Approximate values from a learned model:

ML-r2SCAN+rVV10 run on Bi₂PtLa₆ (P6̄2m) finished: ħω_p,min = 1.34 eV
ML-DFT (r2SCAN) run on YGaZr (Cmcm) finished: DOS at the Fermi level = 0.77 per eV per atom